These calculated values have been blurred a little, so none is exact

corundum (aluminium oxide), C_O–Cu_i complex
functional: approximate HSE06
remark: a level of C_O–Cu_i may be missing
trap depth Ec − Et (0/+): 4.23 eV

zinc(II) oxide, Al_Zn–V_O complex
functional: approximate HSE06
trap depth Ec − Et (+/3+): 1.21 eV

gallium(III) nitride, Cd_Ga–Li_i complex
functional: approximate HSE06
binding energy for neutral pair from neutral constituents (energy cost of separating the pair): 3.78 eV

indium gallium zinc oxide (space group P2/m, No. 10), Li_Zn–V_In complex, an ordered alloy
functional: approximate HSE06
remark: the host may rearrange around Li_Zn–v_In(-1); Li_Zn–v_In can rearrange into a lower defect
trap level Et − Ev (3-/-): 1.87 eV